Task: estimate the ML-r2SCAN result for GeAs2S6 (space group R3).
Answer: CBM effective mass 0.37 m_e

Q: What does ML-r2SCAN+U give for triclinic Na2CuMnCl6 (space group P1, triclinic)?
A: The CBM effective mass is 9.3 m_e.

Task: estimate the ML-r2SCAN result for orthorhombic ordered KTa0.5Nb0.5O2 (space group Pmma, orthorhombic).
Answer: CBM effective mass 1.07 m_e

Q: What does ML-r2SCAN give for orthorhombic CoAlO3 (space group Pna21, orthorhombic)?
A: The CBM effective mass is 3.2 m_e.

Q: What does ML-r2SCAN+rVV10 give for monoclinic CsNaLiSb (space group P21/m, monoclinic)?
A: The CBM effective mass is 0.212 m_e.

Q: What does ML-r2SCAN+rVV10 give for monoclinic Na2LiPaS4 (space group P2/m, monoclinic)?
A: The CBM effective mass is 8.9 m_e.

Q: What does ML-r2SCAN give for tetragonal CaAl2SiS6 (space group P4/ncc, tetragonal)?
A: The CBM effective mass is 0.95 m_e.

Task: estimate the ML-r2SCAN+rVV10 result for Ba4SnTe5 (space group I4).
Answer: CBM effective mass 0.39 m_e

Q: What does ML-r2SCAN+U give for rhombohedral PbBi2NiO6 (space group R3, rhombohedral)?
A: The CBM effective mass is 1.37 m_e.

Task: estimate the ML-r2SCAN result for orthorhombic Li2CoGeO3N (space group Ama2, orthorhombic).
Answer: CBM effective mass 4.4 m_e

Task: estimate the ML-r2SCAN result for trigonal Rb2PoF6 (space group P-3m1, trigonal).
Answer: CBM effective mass 1.70 m_e

Q: What does ML-HSE06 give for monoclinic Sr2GaGeN (space group P21/m, monoclinic)?
A: The CBM effective mass is 0.46 m_e.

Q: What does ML-r2SCAN+rVV10 give for cubic ordered Hg0.75Mg0.25S (space group P-43m, cubic)?
A: The CBM effective mass is 0.107 m_e.

Q: What does ML-r2SCAN+rVV10 give for BaSrHgO3 (space group P1)?
A: The CBM effective mass is 1.04 m_e.

Task: estimate the ML-r2SCAN+rVV10 result for orthorhombic C6H5ClN2S2 (space group Pmma, orthorhombic).
Answer: CBM effective mass 3.5 m_e

Task: estimate the ML-r2SCAN+rVV10 result for C9H10EuNO12 (space group P2).
Answer: CBM effective mass 25.2 m_e

Task: estimate the ML-r2SCAN result for Na5BS4 (space group P21/m).
Answer: CBM effective mass 0.58 m_e

Q: What does ML-r2SCAN+U give for Y15Ga2Fe3O30 (space group Cmc21)?
A: The CBM effective mass is 31 m_e.

Q: What does ML-r2SCAN+rVV10 give for monoclinic RbBaInP2 (space group C2/m, monoclinic)?
A: The CBM effective mass is 0.244 m_e.

Q: What does ML-r2SCAN give for orthorhombic Np2Zn2H4Ir4S9 (space group Pnma, orthorhombic)?
A: The CBM effective mass is 3.0 m_e.

Q: What does ML-r2SCAN give for YHfF7 (space group P21/c)?
A: The CBM effective mass is 4.9 m_e.

Q: What does ML-r2SCAN+rVV10 give for CsScGeS4 (space group P21/m)?
A: The CBM effective mass is 1.25 m_e.

Q: What does ML-r2SCAN give for SrCaHgSn (space group P4/nmm)?
A: The CBM effective mass is 0.177 m_e.

Task: estimate the ML-r2SCAN result for triclinic Cs3Pb2P7O21 (space group P-1, triclinic).
Answer: CBM effective mass 2.54 m_e

Task: estimate the ML-r2SCAN+rVV10 result for triclinic C22H20B2F8N4 (space group P-1, triclinic).
Answer: CBM effective mass 4.6 m_e

Q: What does ML-r2SCAN+rVV10 give for rhombohedral CuAsCl (space group R-3m, rhombohedral)?
A: The CBM effective mass is 0.265 m_e.

Task: estimate the ML-r2SCAN result for tetragonal ordered Ba0.5Ca0.5O2 (space group P-421m, tetragonal).
Answer: CBM effective mass 1.00 m_e

Q: What does ML-r2SCAN give for orthorhombic Lu2TiO5 (space group Cmcm, orthorhombic)?
A: The CBM effective mass is 4.7 m_e.

Q: What does ML-r2SCAN+rVV10 give for monoclinic ZnSb2Se4 (space group C2/m, monoclinic)?
A: The CBM effective mass is 0.265 m_e.

Q: What does ML-r2SCAN give for FeIn2Se4 (space group I-4)?
A: The CBM effective mass is 1.62 m_e.

Q: What does ML-r2SCAN give for rhombohedral Ga4B6O15 (space group R3, rhombohedral)?
A: The CBM effective mass is 0.56 m_e.

Task: estimate the ML-r2SCAN result for Cs2Ga4O7 (space group P-31m).
Answer: CBM effective mass 0.30 m_e